Crystal, Symmetry, Functional, Remark, Estimated V(∂E_g^dir/∂V) [eV]
monoclinic ordered Al1.5Ga1.5V2AsO9, No. 14, ML-r²SCAN+U, -, 0.1
trigonal SrAgGaF6, No. 163, ML-DFT-r2SCAN, -, 1.0
monoclinic NiCuV2O7, No. 14, ML-DFT-r2SCAN, -, 1.8
rhombohedral CsTlO2, No. 166, ML-DFT-r2SCAN, -, -4.0
orthorhombic LaSbO4, No. 36, ML-DFT-r2SCAN, -, -6.1
AgPd(WO4)2, P-1, ML-DFT-r2SCAN, -, 0.9
triclinic C4H6PdO6, No. 2, ML-r²SCAN+rVV10, -, 0.9
orthorhombic BaGdAuSe3, No. 63, ML-DFT-r2SCAN, -, -0.1
RbAlBTe2O8(OH), P21/c, ML-DFT-r2SCAN, -, 0.1
trigonal LaPtPO6, No. 149, ML-DFT-r2SCAN, -, -3.6
tetragonal Cu16AlB15Se32, No. 82, ML-r²SCAN+rVV10, -, 0.4
cubic RuSe2, No. 205, ML-DFT-r2SCAN, -, 0.4
CaSb2S4, C2, ML-r²SCAN+rVV10, -, 2.6
orthorhombic Cs6Sn2Te3Se12, No. 47, ML-r²SCAN+rVV10, -, 0.7
monoclinic Y2NiGaO6, No. 12, ML-r²SCAN+U, -, -0.6
monoclinic NaMo(SO4)2, No. 12, ML-r²SCAN+U, -, -0.5
monoclinic Si4H6ZnO6, No. 14, ML-r²SCAN+rVV10, -, 0.2
monoclinic ordered Ba0.75Ca0.25Nd2CuO5, No. 6, ML-DFT-r2SCAN, 4f levels left out, -0.4
monoclinic LaNdSc2F12, No. 4, ML-DFT-r2SCAN, 4f levels left out, -3.4
cubic Gd3Cu3Sb4, No. 220, ML-DFT-r2SCAN, -, -0.5
monoclinic NaPb3IrS6, No. 15, ML-DFT-r2SCAN, -, 0.6
triclinic C10Cl20MnO12, No. 2, ML-r²SCAN+U+rVV10, -, 0.8
rhombohedral Rb3Tl2Cl9, No. 167, ML-r²SCAN+rVV10, -, 0.6
monoclinic Be2Ga2GeO7, No. 4, ML-DFT-r2SCAN, -, -6.6